Estimated by a model fitted to DFT

1. Mo(100) [Im-3m]/PbTe(111) [Fm-3m] interface: ML-estimated r²SCAN+rVV10 (remark: this method failed a lab check: work of separation) work of interfacial separation 2.45 J m⁻²